Learned estimates of DFT results for known or invented materials:

Q: What does ML-BEEF-vdW, on RPBE's structures give for the (111) face of PdGd (Cmcm)?
A: The E_ads of CO (BEEF-vdW) is -1.10 eV.

Q: What does ML-RPBE give for the (001) face of Sc₇BaP₁₄N₂₁O₁₆ (P2₁/c)?
A: The RPBE Ead(CO) is -0.56 eV.

Q: What does ML-RPBE give for the (111) face of cobalt(II) oxide (Cmcm)?
A: The RPBE-calculated hydrogen adsorption energy ΔE_H* is 0.18 eV.

Task: estimate the ML model of the study of adsorption in HSE06+D4 (starting from r²SCAN's structures) result for the (010) face of FeSc₂B₆ (Pbam).
Answer: sulfur adsorption energy E_ads at the HSE06-D4 level -3.37 eV

Q: What does an ML model of the study of adsorption in HSE06+D4 (starting from r²SCAN's structures) give for the (310) face of Bi₃Sr₂Hf (Cmcm)?
A: The hydrogen adsorption energy E_ads at the HSE06-D4 level is -0.54 eV.

Task: estimate the ML-RPBE result for the (221) face of Ga₂Mg₄La (Cmmm).
Answer: RPBE-calculated hydrogen adsorption energy ΔE_H* -0.26 eV

Task: estimate the ML-BEEF-vdW, on RPBE's structures result for the (100) face of ZnCaSi₂P₄ (I-4).
Answer: E_ads of CO (BEEF-vdW) -0.52 eV

Q: What does ML-RPBE give for the (100) face of GaCa₃ (Pm-3n)?
A: The RPBE-calculated sulfur adsorption energy ΔE_S* is -3.23 eV.

Task: estimate the ML-RPBE result for the (131) surface of Ru5Ga (Cmmm).
Answer: RPBE-calculated sulfur adsorption energy ΔE_S* -1.99 eV

Q: What does ML-RPBE give for the (100) surface of YCu2ScTe4 (P2/m)?
A: The RPBE-calculated carbon adsorption energy ΔE_C* is 4.36 eV.

Task: estimate the ML-RPBE result for the (10-1) surface of Y6AgZn3 (P21/m).
Answer: RPBE-calculated carbon adsorption energy ΔE_C* 1.12 eV

Q: What does an ML model of the study of adsorption in HSE06+D4 (starting from r²SCAN's structures) give for the (100) surface of Co4Ge3Te5 (Pc)?
A: The hydrogen adsorption energy E_ads at the HSE06-D4 level is -0.45 eV.

Task: estimate the ML-BEEF-vdW, on RPBE's structures result for the (100) face of RuFeOS (P2₁/c).
Answer: E_ads(S) from BEEF-vdW -0.30 eV

Task: estimate the ML-RPBE result for the (10-3) face of Co₂Cr₆Al₄Ge₇ (C2/m).
Answer: RPBE Ead(CO) -1.65 eV

Task: estimate the ML-r2SCAN meta-GGA result for the (101) face of Al₃NbZr₄ (P4/mmm).
Answer: adsorption energy E_ads of H at the r2SCAN level -1.19 eV

Q: What does an ML model of the study of adsorption in HSE06+D4 (starting from r²SCAN's structures) give for the (103) surface of BaCu2Ge2 (I4/mmm)?
A: The adsorption energy E_ads of H₂O calculated using HSE06 with the D4 dispersion correction is -0.63 eV.